Approximate values from a learned model for known or invented materials:

* monoclinic PbTi(BO3)2 in #5: ML-r2SCAN+rVV10 effective mass of a hole (m*h) 1.74 m_0
* AgZn on In2AsP(110): ML-r2SCAN meta-GGA areal energy density of the interface 0.64 J/m²
* Ce2Hf2SiO9 in C2/m: ML-r2SCAN+U conduction-band effective mass 11.4 m_0
* Ba2SnTe3 in C2/c, (20-1) surface: an ML model of the study of adsorption in HSE06 (starting from r2SCAN's structures) nitrogen adsorption energy calculated with the HSE06 hybrid functional 1.94 eV